Surrogate-model predictions

{"compound": "3C-SiC", "system": "substitutional P on the C site next to substitutional Be on the Si site", "method": "ML-estimated HSE06 hybrid DFT", "binding energy (positive if they attract) (Be_Si(-2) + P_C(+1) → Be_Si–P_C(-1)) [eV]": 1.83}
{"compound": "ZnO", "system": "N_i diffusion, triply positive", "method": "ML-r2SCAN meta-GGA", "migration barrier [eV]": 1.19}
{"compound": "rutile SnO2", "space_group": "#136", "system": "substitutional Ti on the Sn site next to substitutional F on the O site", "method": "surrogate HSE06 hybrid DFT", "remark": "shallow levels aren't counted", "transition level above valence band (+2/+1) [eV]": 0.06}
{"compound": "corundum Al2O3", "system": "P–vacancy pair moving on the O sublattice, singly negative", "method": "ML-r2SCAN meta-GGA", "migration barrier [eV]": 4.84}
{"compound": "tetragonal HfSiO4", "space_group": "#141", "system": "substitutional Zn on the Si site next to substitutional Ba on the Si site", "method": "ML-predicted HSE06 hybrid DFT", "binding energy (positive if they attract) (Ba_Si(+2) + Zn_Si(0) → Ba_Si–Zn_Si(+2)) [eV]": 1.17}
{"compound": "monoclinic ZrO2", "space_group": "#14", "system": "substitutional Zn on the Zr site next to substitutional C on the O site", "method": "ML-estimated HSE06 hybrid DFT", "binding energy (positive if they attract) (between neutral defects) [eV]": 5.88}
{"compound": "cuprite Cu2O", "system": "substitutional W on the Cu site next to substitutional Nb on the Cu site", "method": "ML-HSE06 hybrid DFT", "remark": "shallow levels aren't counted", "transition level above valence band (+3/+2) [eV]": 0.4}
{"compound": "C54 TiSi2", "system": "Ba–vacancy pair moving on the Si sublattice", "method": "ML-estimated r2SCAN meta-GGA", "migration barrier [eV]": 1.93}
{"compound": "monoclinic InGaZnO4", "space_group": "#10", "system": "Cr at an interstitial site next to substitutional Y on the Ga site, ordered mixed crystal", "method": "surrogate HSE06 hybrid DFT", "binding energy (positive if they attract) (Y_Ga(0) + Cr_i(0) → Y_Ga–Cr_i(0)) [eV]": 0.28}
{"compound": "low quartz (SiO2)", "system": "N at an interstitial site next to H at an interstitial site", "method": "ML-predicted HSE06 hybrid DFT", "remark": "shallow levels aren't counted", "transition level above valence band (+1/0) [eV]": 1.51}
{"compound": "monoclinic Ga2O3", "system": "Ni at an interstitial site next to substitutional F on the O site", "method": "ML-estimated HSE06 hybrid DFT", "binding energy (positive if they attract) (between neutral defects) [eV]": 0.21}
{"compound": "HfO2", "space_group": "P21/c", "system": "Au migration by the interstitial mechanism, monoclinic, charge +1", "method": "estimated r2SCAN meta-GGA", "migration barrier [eV]": 2.58}
{"compound": "ZnSe", "system": "Ni at an interstitial site next to substitutional P on the Zn site", "method": "ML-predicted HSE06 hybrid DFT", "binding energy (positive if they attract) (P_Zn(+1) + Ni_i(+1) → P_Zn–Ni_i(+2)) [eV]": -0.1}
{"compound": "hexagonal La2O3", "system": "substitutional Sc on the La site next to substitutional Ge on the La site", "method": "ML-HSE06 hybrid DFT", "binding energy (positive if they attract) (between neutral defects) [eV]": 0.17}
{"compound": "wurtzite GaN", "space_group": "P63mc", "system": "Sn on Ga's site next to Y on Ga's site", "method": "ML-estimated HSE06 hybrid DFT", "binding energy (positive if they attract) (Sn_Ga(+1) + Y_Ga(0) → Sn_Ga–Y_Ga(+1)) [eV]": -0.03}
{"compound": "ordered zinc-blende Si0.5Ge0.5", "system": "Mn_i diffusion, singly negative", "method": "surrogate r2SCAN meta-GGA", "migration barrier [eV]": 0.7}